Neural-network predictions for materials that may not exist

the MnSe(100)/Cu2ZnSiS4(010) interface was studied in ML-r²SCAN+rVV10 with HSE06 band edges, where its ΔEv (film relative to the substrate) equals 0.88 eV.

Within ML-r²SCAN+rVV10 with HSE06 band edges, the Rb2PtC2(10-10)/CaSe(100) interface, lattice match 2 is found to have a ΔEv (film relative to the substrate) of 2.77 eV.